Output of a DFT surrogate for materials that may not exist (not simulated directly):

| Formula | Space group | System | Functional | Result |
|---|---|---|---|---|
| orthorhombic BiInO3(100)/monoclinic ZrSe3(001) interface | - | - | ML-r2SCAN+rVV10 with HSE06 band edges | valence offset (film less substrate) -0.89 eV |
| InGeTe5As3 | R3m | (10-10) surface | ML-r2SCAN+rVV10 | work function 4.80 eV |